At the ML-r2SCAN+U level, Cu₃GaVO₇ (C222) shows a maximum phonon wavenumber of 924 1/cm.